ML estimates for materials that may not exist:

crystal, space group, functional, real part ε1 of the complex permittivity for 633 nm light
Cu3Mg4Al, Pmma, ML-DFT-r2SCAN, -24.3
Y2Mn2B3, C2/m, ML-DFT-r2SCAN, 4.1
La2Pt3GaAl4, P-4m2, ML-DFT-r2SCAN, -5.3
Sr4Au3Bi, Pmm2, ML-DFT-r2SCAN, 0.2
BaAlGe2, Cmcm, ML-DFT-r2SCAN, 6.2
Ti3TcB2C3, R3, ML-DFT-r2SCAN, 8.2
Sr2CuAg4Ga5, Amm2, ML-DFT-r2SCAN, -7.2
La4SiAlSe2, P2/m, ML-r2SCAN+rVV10, 2.3
CaCrGaSn2, I-4m2, ML-DFT-r2SCAN, 7.0
NiAg2Bi4, C2/m, ML-DFT-r2SCAN, -13.5
Al3MnAs4, Cmmm, ML-DFT-r2SCAN, 9.8
ZrAl4Ge4, P-3m1, ML-DFT-r2SCAN, 11.4
Ca3AgIr8Rh4, P4/nmm, ML-DFT-r2SCAN, -16.3
Ag3Sn8Cu, R3m, ML-DFT-r2SCAN, -24.7
Hf3Sn12Bi, P4/mmm, ML-DFT-r2SCAN, -16.5
ScFeCoIr, Pmmm, ML-DFT-r2SCAN, 3.0